Formula & Space group & Functional & Electron band mass [m₀] \\
\hline
RbCe2GaBr8Cl12 & P1, no. 1 & ML-r2SCAN+rVV10 & 36 \\
Pb4La3BiO14 & R-3m, no. 166 & ML-DFT-r2SCAN & 0.52 \\